Approximate values from a learned model:

Calculations on Mg2Pd5Pt5 [C2/m] with ML-r2SCAN yield a lightness in the CIE L*a*b* color space of 85.4.

With ML-r2SCAN, we obtain for TaMn2O3 [P6_3/mmc] a lightness in the CIE L*a*b* color space of 67.8.

With ML-r2SCAN, we obtain for AuIn4Pt [Cmcm] a lightness in the CIE L*a*b* color space of 86.9.

Calculations on AlNi12Sn3B2 [Cmc2_1] with ML-r2SCAN yield a lightness in the CIE L*a*b* color space of 78.6.

Calculations on SrPdNi [Pnma] with ML-r2SCAN yield a lightness in the CIE L*a*b* color space of 75.9.

Calculations on NbV5Sb2 [P-4m2] with ML-r2SCAN yield a lightness in the CIE L*a*b* color space of 82.1.

With ML-r2SCAN, we obtain for Zr9As6PS2 [Cm] a lightness in the CIE L*a*b* color space of 72.6.

Calculations on ordered Sr0.5Ca0.5La3P5 [P6_3/mcm] with ML-r2SCAN yield a lightness in the CIE L*a*b* color space of 65.1.

Calculations on Hf4Mg3Ga2Te [I-42m] with ML-r2SCAN yield a lightness in the CIE L*a*b* color space of 76.4.

Calculations on Ba2Ca4Y3Ag9 [Cmmm] with ML-r2SCAN yield a lightness in the CIE L*a*b* color space of 72.7.

Calculations on Ir2AgGa7 [P-4m2] with ML-r2SCAN yield a lightness in the CIE L*a*b* color space of 76.9.

With ML-r2SCAN, we obtain for Mo3N [Pmmm] a lightness in the CIE L*a*b* color space of 80.7.

Calculations on Ce2Sc3Sn [Fmmm] with ML-r2SCAN yield a lightness in the CIE L*a*b* color space of 77.7.

With ML-r2SCAN, we obtain for Y3Pd3BaGe2 [P2/c] a lightness in the CIE L*a*b* color space of 73.5.

With ML-r2SCAN, we obtain for Mo2PtPd6 [C2/m] a lightness in the CIE L*a*b* color space of 86.1.

With ML-r2SCAN, we obtain for La2Cr4ZnGe3 [I-4m2] a lightness in the CIE L*a*b* color space of 75.2.